At the ML-r²SCAN level, Y2ZrNi2Rh2As4 (P31m) shows a product of resistivity and electron mean free path along the most favourable axis of 20.0 ×10⁻¹⁶ Ω m².
At the ML-r2SCAN+U and HSE06 level, Mn2In4FeTeO12 (Ibca) shows a highest longitudinal-optic (LO) polar mode frequency of 689 1/cm.
According to ML-r²SCAN, Dy2TlP (P63/mmc, no. 194) has a Young's modulus of elasticity of 92 GPa.
According to ML-r²SCAN, CaZn2Cu9 (R-3m) has a 450 nm reflectance of 61.5 %.
According to ML-r²SCAN, copper molybdate (P21/c, no. 14) (evaluated at temperature T = 300 K) has a c-axis lattice thermal conductivity of 2.68 W m-1 K-1.
At the ML-r²SCAN level, YHfZn2As2Pt2 (Ima2) shows a ħω_p (intraband, unscreened) of 3.10 eV.
According to ML-r2SCAN+rVV10 shifted to the HSE06 gap, Li2MnZr2Te6 (P1, no. 1) has a lowest photon energy with direct absorption coefficient α_dir ≥ 1 μm⁻¹ of 1.02 eV.
According to ML-r²SCAN, CaScHfS4 (Imma) has a real part ε_1 of the complex permittivity for 633 nm light of 3.3.
According to ML-r²SCAN, NaCN (Pnma) has a K of 17 GPa.
At the ML-r²SCAN level, PuPd2Pt (I4/mcm) shows an ε_2 at 1 eV excluding the intraband (Drude) term of 16.1.
According to ML-HSE, TaVO5 (Pnma) has a predicted lowest direct energy gap with spin–orbit effects of 3.58 eV.
At the ML-r²SCAN level, Ni4InGa (Cmcm, no. 63) shows a largest intraband plasma frequency of 4.21 eV.
According to ML-r2SCAN+rVV10 with HSE06 band edges, Al4C3(0001) covered by Zn(0001) (remark: this method failed a lab check) has a Φ_Bp of 1.35 eV.
According to ML-HSE, La4Fe2BAlO12 (R32) has a density ρ of 6.35 g/cm^3.
At the ML-r²SCAN level, K4Al14Sb9 (R3) shows a visible transmittance T_vis at a film thickness of 10 nm of 32.2 %.
At the ML-r²SCAN level, Ta2ONa2F (C2/m) shows a Young's modulus of elasticity of 104 GPa.